Rough figures, taken from calculations and perturbed at random.

If approximate r²SCAN is used for migration of the Mn(Al)–V(Al) pair in Al, the resulting impurity-vacancy binding energy (positive for attraction) is 0.11 eV.
The approximate HSE dopant energy at the interface relative to that in bulk Si0.5Ge0.5 for Br as an interstitial at the interface of Si0.5Ge0.5 on Ge(001) (1.55×10¹⁴ per cm²) (remark: the alloy is an ordered stand-in) is -0.04 eV.
Question: For a CrVO4-type InVO4(010)/low-temperature CrI3(0001) heterostructure, what is the valence band step from the substrate to the film in approximate r2SCAN+rVV10 with HSE06 band edges? Answer: -3.79 eV.
For a system consisting of F(O)-Sc(Mg) in MgO (remark: at or just beyond a band edge in HSE06), the approximate HSE (0/-1) defect level above the top of the valence band is about 6.4 eV.
